Estimates from a network trained on simulations for real and hypothetical materials (not simulated directly):

Q: What does ML-r2SCAN with HSE06 band edges give for Rh at the Nb position (RhNb) in lanthanum niobate (LaNbO4) (P2_1/c) (remark: further charges may be stable)?
A: The transition level above valence band (0/-1) is 1.81 eV.

Task: estimate the ML-r2SCAN with HSE06 band edges result for Li at the Zn position (LiZn) in zinc germanium phosphide (ZnGeP2) (I-42d) (remark: further charges may be stable).
Answer: transition level above valence band (0/-1) 0.02 eV

Task: estimate the ML-DD-RSH-CAM result for Li at the Sr position (LiSr) in brownmillerite GaO5ScSr2 (remark: further charges may be stable).
Answer: transition level above valence band (0/-1) 1.61 eV

Q: What does ML-r2SCAN with HSE06 band edges give for P on Zn's site in BaZn2P2 (Pnma) (remark: further charges may be stable)?
A: The transition level above valence band (0/-1) is 0.62 eV.

Task: estimate the ML-DFT-HSE06 result for S at the Cl position (SCl) in Cl2I2Ta (Immm) (remark: further charges may be stable).
Answer: transition level above valence band (0/-1) 1.13 eV

Task: estimate the ML-r2SCAN with HSE06 band edges result for C at the O position (CO) in BBaO4Sb (Pnma) (remark: further charges may be stable).
Answer: transition level above valence band (0/-1) 2.66 eV

Q: What does ML-r2SCAN with HSE06 band edges give for P at the O position (PO) in C2CaO6Zn (R-3) (remark: further charges may be stable)?
A: The transition level above valence band (0/-1) is 3.55 eV.

Q: What does ML-DFT-HSE06 give for a vacancy on the Sn sublattice (VSn) in Cl6GeNa2Sn (R3) (remark: further charges may be stable)?
A: The transition level above valence band (0/-1) is 1.15 eV.

Task: estimate the ML-DFT-HSE06 result for Cu vacancy in CuGeSi3As3 (Pmn21) (remark: further charges may be stable).
Answer: transition level above valence band (0/-1) 0.02 eV

Q: What does ML-DD-RSH-CAM give for Cl at the O position (ClO) in Ba6Fr2O15Si4 (P2/c) (remark: further charges may be stable)?
A: The transition level above valence band (0/-1) is 6.71 eV.

Q: What does ML-DFT-HSE06 give for C at the O position (CO) in BaNd2O7Sc2 (P4_2/mnm) (remark: further charges may be stable; 4f levels left out)?
A: The transition level above valence band (0/-1) is 2.92 eV.

Task: estimate the ML-r2SCAN with HSE06 band edges result for Er at the Hf position (ErHf) in F5HfRb (Cmce) (remark: further charges may be stable; 4f levels left out).
Answer: transition level above valence band (0/-1) 2.34 eV